Approximate values from a learned model for known or invented materials (not calculations):

Compound & Space group & Method & Remark & Highest phonon wavenumber at q = 0 (without LO–TO splitting) [cm-1] \\
\hline
tetragonal BaGeSi$_3$O$_9$ & P4/m, #83 & ML-r2SCAN & without LO-TO splitting & 1136 \\
monoclinic BaMn$_2$NiF$_{12}$ & P2$_1$, #4 & ML-r2SCAN+U & without LO-TO splitting & 696 \\